{"formula": "gallium arsenide (100) on monoclinic bismuth vanadate (010)", "xc": "ML-r2SCAN+rVV10 with HSE06 band edges", "valence band lineup (GaAs measured from BiVO4) [eV]": 2.76}
{"formula": "Ge", "sg": "R-3m", "case": "dilute Si solute", "xc": "ML-r2SCAN+rVV10", "solution energy E_sol (elemental solute reference) [eV]": 0.40}
{"formula": "MgNiGa5(111) surface", "sg": "P4/mmm", "xc": "ML-r2SCAN", "work function Φ [eV]": 4.12}
{"formula": "SrH4C4O3F2", "sg": "P-1", "xc": "ML-r2SCAN+rVV10", "E_form [eV/atom]": -1.35}
{"formula": "LaBi2O4Cl", "sg": "P4/mmm", "xc": "ML-r2SCAN", "hole effective mass mp* [m_0]": 1.30}
{"formula": "CoCr(PO4)2", "sg": "P2_1/m", "xc": "ML-r2SCAN+U and HSE06", "ε∞": 3.81}
{"formula": "RuSi2(100) surface", "sg": "C2/m", "xc": "ML-r2SCAN", "specific surface energy [J/m^2]": 1.81}
{"formula": "Ba2Ag2MgO2Se2", "sg": "I4/mmm", "case": "vacancy-mediated silver self-diffusion, ion charge: 1, path: the easiest", "xc": "ML-r2SCAN on a learned potential's paths", "migration energy ΔEm [eV]": 0.12}